Machine-learning estimates, not calculations

{"formula": "P4₂/mnm TaO₂(100) on a R-3 ZnSnF₆(01-12) substrate", "xc": "ML-r2SCAN+rVV10", "remark": "this method failed a lab check: work of separation", "work of separation [J/m²]": 1.33}
{"formula": "Pm-3m PrHg(111) on a Ccce AuSn₄(010) substrate", "xc": "ML-r2SCAN+rVV10", "work of separation [J/m²]": 2.06}
{"formula": "Pm-3m YMg(100) on a Cmc2₁ Bi₂SiO₅(100) substrate", "xc": "ML-r2SCAN+rVV10", "remark": "this method failed a lab check: work of separation", "work of separation [J/m²]": 4.14}
{"formula": "Pd(111)/SrVO₃(110) (cubic perovskite structure)", "xc": "ML-r2SCAN+rVV10", "remark": "this method has passed no lab check, and failed one on pairs that react", "work of separation [J/m²]": 1.3}
{"formula": "Fm-3m La(100) on an I4/mcm Zr₂Si(101) substrate", "xc": "ML-r2SCAN+rVV10", "work of separation [J/m²]": 2.37}
{"formula": "Fm-3m Co(111) on a Pnnm Zr₂Se(010) substrate", "xc": "ML-r2SCAN+rVV10", "work of separation [J/m²]": 3.62}
{"formula": "P6/mmm YB₂(11-20) on a Pm-3m BaNbO₃(100) substrate", "xc": "ML-r2SCAN+rVV10", "work of separation [J/m²]": 2.08}
{"formula": "P4/mmm CoPt(001) on a Fd-3m Si(100) substrate", "xc": "ML-r2SCAN+rVV10", "remark": "this method failed a lab check: work of separation", "work of separation [J/m²]": 5.01}
{"formula": "Fm-3m Ir(111) on a P3₁21 BeF₂(10-11) substrate", "xc": "ML-r2SCAN+rVV10", "remark": "this method failed a lab check: work of separation", "work of separation [J/m²]": 0.66}
{"formula": "CuAu(101)/O-terminated PtCoO₂(0001) (delafossite structure)", "xc": "ML-r2SCAN+rVV10", "remark": "this method has passed no lab check, and failed one on pairs that react", "work of separation [J/m²]": 2.64}
{"formula": "C2/m Gd3BiO3(100) on Cmc21 SrBi2Ta2O9(100)", "xc": "ML-r2SCAN+rVV10", "work of separation [J/m²]": 1.8}
{"formula": "I23 Bi12GeO20(110) on Fm-3m HfO2(110)", "xc": "ML-r2SCAN+rVV10", "work of separation [J/m²]": 1.51}
{"formula": "Fm-3m VH₂(111) on a Pm-3n Mo₃Si(100) substrate", "xc": "ML-r2SCAN+rVV10", "work of separation [J/m²]": 2.98}
{"formula": "Im-3m Li(100) on a P4/mbm YB₄(001) substrate", "xc": "ML-r2SCAN+rVV10", "work of separation [J/m²]": 3.19}
{"formula": "P63/mmc Cr2AlC(10-10) on F-43m CdS(110)", "xc": "ML-r2SCAN+rVV10", "remark": "this method failed a lab check: work of separation", "work of separation [J/m²]": 0.97}
{"formula": "P6₂22 TaGe₂(10-11) on an I4₁md NbAs(001) substrate", "xc": "ML-r2SCAN+rVV10", "work of separation [J/m²]": 3.77}
{"formula": "I-4 Ni3P(110) on Pm-3m HfIr3(100)", "xc": "ML-r2SCAN+rVV10", "work of separation [J/m²]": 4.16}
{"formula": "Fm-3m HoAs(100) on a Pmn2₁ WTe₂(001) substrate", "xc": "ML-r2SCAN+rVV10", "work of separation [J/m²]": 0.45}
{"formula": "Pna21 ZnSiN2(010) on P-421m AgYTe2(001)", "xc": "ML-r2SCAN+rVV10", "work of separation [J/m²]": 1}
{"formula": "P4₂/mnm MoO₂(100) on an I4/mmm ZrAl₃(001) substrate", "xc": "ML-r2SCAN+rVV10", "work of separation [J/m²]": 2.44}
{"formula": "Imma BaAg₂(011) on an I4/mmm Ba₂ZnN₂(110) substrate", "xc": "ML-r2SCAN+rVV10", "remark": "this method failed a lab check: work of separation", "work of separation [J/m²]": 0.75}
{"formula": "I4₁/amd WB(001) on a Fm-3m ThN(111) substrate", "xc": "ML-r2SCAN+rVV10", "work of separation [J/m²]": 4.02}
{"formula": "R-3m RbSmS₂(0001) on a Pm-3m Mg₃NF₃(100) substrate", "xc": "ML-r2SCAN+rVV10", "work of separation [J/m²]": 0.25}
{"formula": "Cmcm CaAg(001) on a Pm-3m HoTl(110) substrate", "xc": "ML-r2SCAN+rVV10", "work of separation [J/m²]": 1.61}